These calculated values have been blurred a little, so none is exact

Calculations on Sn on the Hf sublattice paired with one W atom in place of a host Hf atom at nearest-neighbour distance in monoclinic HfO2 with approximate HSE06 yield a charge-conserving binding energy for Sn_Hf(0) + W_Hf(+1) → Sn_Hf–W_Hf(+1) of 0.31 eV.